Compound	Space group	Case	Theory	Remark	Result
Cr₃Ge on top of 4H-SiC(0001)	-	-	ML-r2SCAN meta-GGA	-	interface energy 2.46 J/m²
RbSmP4O12	C2/c	(110) surface, from the bulk band edges	ML-HSE06 hybrid DFT	4f levels left out	ionization potential 8.24 eV
Ni₃P₂Se₆Te₂	P3̄m1	-	ML-r2SCAN and r2SCAN+rVV10	-	electronic permittivity 10.7
Sr₂La₃RuO₁₁	P2₁/c	-	ML-r2SCAN, quasi-harmonic to first order	-	mean linear thermal expansion at 300 K by r2SCAN 10.1 10⁻⁶/K
W₂Mo₂CH₂	Pbam	H/Mo site exchange, charge: 0	ML-r2SCAN meta-GGA	-	energy to exchange two nearby atoms 4.66 eV
a-Sb₀.₄₂As₀.₃₈S₀.₁₂Si₀.₀₈	-	-	ML-HSE06 hybrid DFT	a learned potential made the glass	predicted gap without tail states 1.42 eV
Fe₃₁Ge	Pmmm	-	ML-r2SCAN meta-GGA	-	formation energy 0.01 eV per atom
Hf₈O₁₃	R3̄	-	ML-r2SCANh	-	predicted band gap 1.24 eV
Ca2BeH2F4	I-42m	-	ML-r2SCAN meta-GGA	-	hole mass 2.21 m_e
VRh on top of 3C-SiC(100)	-	-	ML-r2SCAN with HSE06 band edges	this method failed a lab check	electron barrier 0.59 eV
Ag8SI6	R-3	-	ML-r2SCAN meta-GGA	-	mean electron effective mass 0.222 electron masses
ZrSnO	Fmm2	-	ML-r2SCAN meta-GGA	-	predicted band gap 0.00 eV
Y₃Al₂Ga₅Bi₉Pd₃₆	Pm	-	ML-r2SCAN meta-GGA	-	plasma frequency 2.73 eV
interface of KₓAg₁₋ₓNbO₃ (x = 0.5) with NaTaₓSb₁₋ₓO₃ (x = 0.5), (001) orientation, at the in-plane lattice constant of LaGaO₃	-	-	an ML model of a dielectric-dependent hybrid + spin-orbit coupling	this method failed a lab check	hole barrier from the first layer into the second 1.25 eV
langasite-type Ba₃Zn₃(TeO₆)(PO₄)₂	-	-	ML-HSE06 hybrid DFT	-	predicted band gap 5.03 eV
IrSiO	P21/c	N on O's site, in the growth that favours it most	ML-r2SCAN with HSE06 band edges	further charges may be stable	formation energy with Fermi level in mid gap 1.21 eV
interface of LaₓBi₁₋ₓScO₃ (x = 0.5) with KTaO₃, (001) orientation, at the in-plane lattice constant of Sr₀.₅Pb₀.₅TiO₃	-	-	an ML model of a dielectric-dependent hybrid + spin-orbit coupling	this method failed a lab check	hole barrier from the first layer into the second 1.17 eV
ScNiRhSi₃	I4/mmm	-	ML-r2SCAN meta-GGA	-	resistivity at 300 K 41.2 μΩ cm
Sc5Ga2Ge	I4/mcm	Sc and Ga on each other's sites, charge: 0	ML-r2SCAN meta-GGA	-	energy to exchange two nearby atoms 2.27 eV
interface of La₀.₅Bi₀.₅Al₀.₂₅Sc₀.₇₅O₃ with Ba₀.₅Ca₀.₅Sn₀.₇₅Ti₀.₂₅O₃, (001) orientation, at the in-plane lattice constant of AgNbO₃	-	-	an ML model of a dielectric-dependent hybrid + spin-orbit coupling	this method failed a lab check	hole barrier from the first layer into the second 1.50 eV
vanadyl phosphate (VO(PO₄))	Cc	-	ML-r2SCAN meta-GGA	-	electronic permittivity 4.16
PdCoO₂(011̄2) covered by Pb(111)	-	-	ML-r2SCAN+rVV10	this method failed a lab check	work of separation 1.26 J/m²
a-Se₀.₇₈Sn₀.₂₂	-	-	ML-r2SCAN with HSE06's shift	a learned potential made the glass; this method failed a lab check	predicted Tauc gap 1.24 eV
MnVH₁₀O₈	Fmm2	-	ML-r2SCAN+U	-	mean electron effective mass 12.8 electron masses
Nb₅Bi₂Se₄S₄	P6₃mc	-	ML-r2SCAN meta-GGA	-	plasma frequency 1.71 eV
Sr₄Sb₂O	I4mm	T = 300 K	ML-r2SCAN+rVV10	-	isotopically pure lattice thermal conductivity 2.11 W/(m K)
MgScZrN₃(112) slab	Imm2	from the bulk band edges	ML-HSE06 hybrid DFT	-	ionization potential 4.40 eV
Y3Ga5O12	Ia-3d	Mg on Ga's site	ML-HSE06 hybrid DFT	further charges may be stable	transition level above valence band (0/-1) 0.68 eV
ErHg3	P63/mmc	-	ML-r2SCAN meta-GGA	-	shear modulus 18.0 GPa
YIn₂SbO₇	Imma	-	ML-r2SCAN meta-GGA	-	bulk modulus 182 GPa
Pd₈Si₂S	C2/m	-	ML-r2SCAN+rVV10	-	bulk modulus 170 GPa
Se₈H₅NOS₂	Pna2₁	-	ML-r2SCAN+rVV10	-	formation energy -0.16 eV per atom